To the reader: each result here is what a machine-learned model estimates the named functional would give, not a calculation or measurement. Some random noise has been added.

With the ML-predicted r2SCAN functional, the interface segregation energy (referenced to the dopant inside the semiconductor, negative if the best interface site attracts it) for an extra W atom between lattice sites at the plane of contact between Er3Si5 and Ge(001) (remark: an idealized interface) works out to about -2.3 eV.
If you need the pair binding strength (energy by which the neutral pair lies below its separate neutral constituents) for the Sr-on-Zn substitution next to the S monovacancy in zinc-blende ZnS, ML-predicted HSE06 gives 1.72 eV.
For the binding energy (neutral pair relative to its separate neutral parts, positive if bound) for one Sn atom in place of a host Zn atom adjacent to a single N atom replacing Te in ZnTe, the ML-predicted HSE06 value is 2.29 eV.
Question: For the Ag-on-Ge substitution and substitutional Cd on the Ge site in adjacent positions in the Ge lattice, what is the binding energy (cost of moving the two defects far apart, all species neutral) in ML-predicted HSE06? Answer: about 0.7 eV.
Within ML-predicted HSE06, the binding energy (separated minus paired, all defects neutral) for one Te atom in place of a host O atom in the first coordination shell of the Br_O substitutional defect in La2O3 comes to -1.20 eV.
The ML-predicted HSE06 prediction for the pair binding strength (energy by which the neutral pair lies below its separate neutral constituents) of litharge-type SnO containing an extra B atom between lattice sites and the Si-on-Sn substitution as nearest neighbours is 0.6 eV.
Density functional theory with ML-predicted r2SCAN puts the bulk-to-interface segregation energy for the Hf interstitial at the boundary between Si(001) and a film of amorphous Ta0.7Ga0.3O2.2 (remark: an idealized interface; a learned potential made the glass) at -0.3 eV.
Estimated binding energy for Si containing the Au_i defect and an interstitial Cu atom as nearest neighbours (remark: all defects neutral) (ML-predicted HSE06): about 0.9 eV.
For Si occupying one Se site and the S-on-Se substitution on neighbouring sites in zinc-blende ZnSe, the ML-predicted HSE06 defect binding energy (pair and separate parts all uncharged, positive means bound) is 0.4 eV.
When an interface holding B at 9.1 atoms per nm² between In(101) and Ta-ended ε-Fe2N-type Ta2N(0001) (remark: not checked against measurements) is treated with ML-predicted r2SCAN, the work of separation is about 2.10 J/m².
This section concerns a single Cu interstitial located at the Si(001)/NbC (rock salt) boundary (remark: an idealized interface), whose interface segregation energy (referenced to the dopant inside the semiconductor, negative if the best interface site attracts it) in ML-predicted r2SCAN is -1.9 eV.
Note that the ML-predicted r2SCAN+rVV10 work of separation for Ru(0001) bonded to CdF2(111) (fluorite structure) with S at a coverage of 0.15 ML in between (remark: this method failed a lab check: a work of adhesion's change between two substrates) is about 0.8 J/m2.
With ML-predicted HSE06, the complex binding energy (sum of the two neutral formation energies minus that of the neutral pair) for the Mo vacancy immediately neighbouring the Pt_Te substitutional defect in monolayer MoTe2 is 2.3 eV.
Applied to the Cu(001)-on-α-cristobalite-type SiO2(101) interface carrying 8.6 atoms of N per square nanometre (remark: this method failed a lab check: a work of adhesion's change between two substrates), ML-predicted r2SCAN+rVV10 gives the interfacial work of separation as about 0.4 J/m2.
Our ML-predicted HSE06 estimate of the neutral-state binding energy for the nearest-neighbour configuration of the Te_O substitutional defect and B substituting for Ti in anatase TiO2 is 3.31 eV.
The neutral-pair binding energy (positive when the pair is more stable than its separate neutral parts) that ML-predicted HSE06 assigns to the B_i defect immediately neighbouring the Zn interstitial in SiC (P63mc) is 0.2 eV.
We report the ML-predicted r2SCAN solute segregation energy (energy with the dopant at its preferred interface site less that with it in the semiconductor) for substitutional N placed at the amorphous HfO2-on-Si3Ge(001) interface (remark: an idealized interface; a learned potential made the glass) as about -1.9 eV.
Q: What is the ML-predicted HSE06 defect-pair binding energy (all species neutral, positive for attraction) for a defect pair in bulk 2H-WSe2 with interstitial Pt next to interstitial vanadium? A: 0.8 eV.
